Estimates for ideal, clean interfaces

NiSi(001) (Pnma)/FeSe2(010) (Pnnm) interface | surrogate r²SCAN+rVV10 (remark: this method failed a lab check: work of separation) | interface separation energy: 1.7 J/m^2
CaZrO3(100) (Pnma)/MgAl2O4(110) (Fd-3m) interface | surrogate r²SCAN+rVV10 | interface separation energy: 2.8 J/m^2
Ca(111)/Al2O3(11−20) (corundum structure) stack | surrogate r²SCAN+rVV10 (remark: this method failed a lab check: a work of adhesion's change between two substrates) | work of interfacial separation per unit area: 1.4 J/m^2
Sb2Se3(100) (Pnma)/Cu2S(100) (P43212) interface | surrogate r²SCAN+rVV10 | interface separation energy: 0.5 J/m^2
Im-3m Ta(110) on R-3c Zr3O(0001) | surrogate r²SCAN+rVV10 | interface separation energy: 4.6 J/m^2
Pm-3n Mo3Si(111) on P-3m1 HfTe2(0001) | surrogate r²SCAN+rVV10 | interface separation energy: 1.7 J/m^2
TiRe(111) (Pm-3m)/Pd13Te3(111) (Fd-3m) interface | surrogate r²SCAN+rVV10 | interface separation energy: 5.2 J/m^2
P-6m2 MoC(10-10) on Pnma PdGe(111) | surrogate r²SCAN+rVV10 | interface separation energy: 2.7 J/m^2
Pd(111) (Fm-3m)/KInTe2(110) (I4/mcm) interface | surrogate r²SCAN+rVV10 (remark: this method failed a lab check: work of separation) | interface separation energy: 1.8 J/m^2
MoO2(001) (P42/mnm)/HoRh(100) (Pm-3m) interface | surrogate r²SCAN+rVV10 | interface separation energy: 3.6 J/m^2
NdMg2(111) (Fd-3m)/InSe(0001) (R3m) interface | surrogate r²SCAN+rVV10 (remark: this method failed a lab check: work of separation) | interface separation energy: 1.7 J/m^2
Pm-3m YZn(111) on Pm-3m SrTl(111) | surrogate r²SCAN+rVV10 | interface separation energy: 1.8 J/m^2
Nb(110) (Im-3m)/Pr(0001) (P63/mmc) interface | surrogate r²SCAN+rVV10 | interface separation energy: 2.7 J/m^2
P4/mmm CuAu(110) on R-3m Bi(0001) | surrogate r²SCAN+rVV10 | interface separation energy: 1.2 J/m^2
Nb(111) (Im-3m)/Ti2InN(0001) (P63/mmc) interface | surrogate r²SCAN+rVV10 | interface separation energy: 4 J/m^2
MgIn2S4(100) (Fd-3m)/Sr2ZnN2(001) (I4/mmm) interface | surrogate r²SCAN+rVV10 | interface separation energy: 0.8 J/m^2
Fm-3m Pt(100) on Pnma BaCu2Se2(100) | surrogate r²SCAN+rVV10 (remark: this method failed a lab check: work of separation) | interface separation energy: 2.6 J/m^2
CaAg(001) (Cmcm)/LiO(0001) (P63/mmc) interface | surrogate r²SCAN+rVV10 (remark: this method failed a lab check: work of separation) | interface separation energy: 3.7 J/m^2
Fm-3m Rh2P(110) on I-42d CuGaS2(101) | surrogate r²SCAN+rVV10 (remark: this method failed a lab check: work of separation) | interface separation energy: 1.2 J/m^2
Ni3N(10-11) (P6322)/Mo(110) (Im-3m) interface | surrogate r²SCAN+rVV10 | interface separation energy: 4.8 J/m^2
HoTl(111) (Pm-3m)/SrMg(111) (Pm-3m) interface | surrogate r²SCAN+rVV10 | interface separation energy: 1.7 J/m^2
LaZn(100) (Pm-3m)/W(100) (Pm-3n) interface | surrogate r²SCAN+rVV10 | interface separation energy: 4.1 J/m^2
Na4OI2(001) (I4/mmm)/CuAlO2(11-20) (R-3m) interface | surrogate r²SCAN+rVV10 | interface separation energy: 0.6 J/m^2
I-42d ZnSnSb2(101) on F-43m InSb(110) | surrogate r²SCAN+rVV10 | interface separation energy: 0.8 J/m^2
RuO2(100) (P42/mnm)/LaNi2(111) (Fd-3m) interface | surrogate r²SCAN+rVV10 | interface separation energy: 3.7 J/m^2
CoSi(110) (P213)/BeO(10-10) (P63mc) interface | surrogate r²SCAN+rVV10 (remark: this method failed a lab check: work of separation) | interface separation energy: 0.9 J/m^2
Fd-3m Bi2Ru2O7(111) on Pnma SrV2O6(100) | surrogate r²SCAN+rVV10 (remark: this method failed a lab check: work of separation) | interface separation energy: 0.8 J/m^2
YRh2(100) (Fd-3m)/BaAg5(11-21) (P6/mmm) interface | surrogate r²SCAN+rVV10 | interface separation energy: 2.4 J/m^2
Ta(100) (Im-3m)/FePd(101) (P4/mmm) interface | surrogate r²SCAN+rVV10 | interface separation energy: 4 J/m^2
Pd13Te3(111) (Fd-3m)/CdTe(111)B (F-43m) interface | surrogate r²SCAN+rVV10 (remark: this method failed a lab check: work of separation) | interface separation energy: 1.8 J/m^2
In(001) (I4/mmm)/Hf2S(10-12) (P63/mmc) interface | surrogate r²SCAN+rVV10 | interface separation energy: 2.6 J/m^2
Pm-3m YbPd(110) on Fm-3m Ar(100) | surrogate r²SCAN+rVV10 (remark: this method failed a lab check: work of separation) | interface separation energy: 0.2 J/m^2